Machine-learning estimates, not calculations

With ML-estimated r²SCAN+rVV10, we obtain for Pn-3m Cu2O(111) on Pnma BaCO3(100) a work of separation per unit area of 0.9 J/m^2.
Calculations on NiSb(10-10) deposited on Ti2O(0001) with ML-estimated r²SCAN+rVV10 yield a work of separation per unit area of 3 J/m^2.
With ML-estimated r²SCAN+rVV10, we obtain for Mo(110) deposited on Ti5Si3(0001) a work of separation per unit area of 4.3 J/m^2.
With ML-estimated r²SCAN+rVV10, we obtain for Ti3AlC2(0001) deposited on Nb3Pt(100) a work of separation per unit area of 4.6 J/m^2.
Calculations on LaRh(010) deposited on SrNb4O6(001) with ML-estimated r²SCAN+rVV10 yield a work of separation per unit area of 2.4 J/m^2.
With ML-estimated r²SCAN+rVV10, we obtain for Ba2ZnAs2(010) deposited on Ba2SnO4(001) a work of separation per unit area of 0.5 J/m^2.
Calculations on F-43m LiAlSi(100) on P4/nmm LaOF(001) with ML-estimated r²SCAN+rVV10 yield a work of separation per unit area of 1.8 J/m^2.
Calculations on CuS2(110) deposited on LaScO3(001) with ML-estimated r²SCAN+rVV10 (remark: this method failed a lab check: work of separation) yield a work of separation per unit area of 1.4 J/m^2.
With ML-estimated r²SCAN+rVV10, we obtain for Zr3O(10-11) deposited on ZrH2(101) a work of separation per unit area of 2.4 J/m^2.
Calculations on V3S(110) deposited on TiRu(100) with ML-estimated r²SCAN+rVV10 yield a work of separation per unit area of 4.9 J/m^2.
With ML-estimated r²SCAN+rVV10, we obtain for Co2Si(101) deposited on Pt2Si(112) a work of separation per unit area of 3.5 J/m^2.
With ML-estimated r²SCAN+rVV10, we obtain for MoSe2(0001) deposited on SrHfO3(001) a work of separation per unit area of 0.4 J/m^2.
With ML-estimated r²SCAN+rVV10, we obtain for Fm-3m Co2MnSn(110) on P4/nmm ZrS(001) a work of separation per unit area of 1.6 J/m^2.
With ML-estimated r²SCAN+rVV10, we obtain for TiAl3(001) deposited on InSb(110) (remark: this method failed a lab check: work of separation) a work of separation per unit area of 1.8 J/m^2.
Calculations on TaAs(001) deposited on ZrB2(11-20) with ML-estimated r²SCAN+rVV10 yield a work of separation per unit area of 5.1 J/m^2.
With ML-estimated r²SCAN+rVV10, we obtain for I4/mmm WSi2(110) on P4/mmm NbRu(101) a work of separation per unit area of 4.8 J/m^2.